Approximate values from a learned model for materials that may not exist (not calculations).

CaMg5Mn2 (space group Cm, no. 8) by ML-r2SCAN meta-GGA → ΔHf 0.07 eV atom⁻¹
Ni3Hf/ZrO2 interface by ML-r2SCAN meta-GGA (remark: a learned potential made the glass) → unrelaxed work of separation 2.85 J/m^2
β-Al0.5In0.5GaO3/β-(In0.125Ga0.875)2O3, (010) orientation, at the in-plane lattice constant of β-Al0.75Ga1.25O3 by an ML model of a dielectric-dependent hybrid + spin-orbit coupling (remark: this method failed a lab check) → CBO (second layer relative to the first layer) -0.09 eV
film of Ca(001) on BeAl2O4(100) (olivine structure) by ML-r2SCAN+rVV10 with HSE06 band edges → ΦBn 3.48 eV